amorphous N86Al14 oxynitride with 32% N was studied in ML-r2SCAN+rVV10 (remark: a learned potential made the glass), where its E_form equals -1.1 eV atom⁻¹.

amorphous Sn75Ti13Sc12 oxide was studied in ML-r2SCAN+rVV10 (remark: a learned potential made the glass), where its E_form equals -2.2 eV atom⁻¹.

Within ML-r2SCAN+rVV10, amorphous Si63K19Mg18 oxide (remark: a learned potential made the glass) is found to have an E_form of -2.9 eV atom⁻¹.

amorphous Si95B5 oxynitride with 23% N was studied in ML-r2SCAN+rVV10 (remark: a learned potential made the glass), where its E_form equals -2.4 eV atom⁻¹.

Within ML-r2SCAN+rVV10, a-HfSiOx (Hf:Si = 86:14) (remark: a learned potential made the glass) is found to have an E_form of -3.6 eV atom⁻¹.

a-Se0.7Ge0.21Sb0.09 was studied in ML-r2SCAN+rVV10 (remark: a learned potential made the glass), where its E_form equals -0.2 eV atom⁻¹.

Within ML-r2SCAN+rVV10, a-Se0.59Si0.22As0.12Ag0.07 (remark: a learned potential made the glass) is found to have an E_form of -0.2 eV atom⁻¹.

Within ML-r2SCAN+rVV10, a-W0.42Si0.29Al0.29O2.27 (remark: a learned potential made the glass) is found to have an E_form of -2.6 eV atom⁻¹.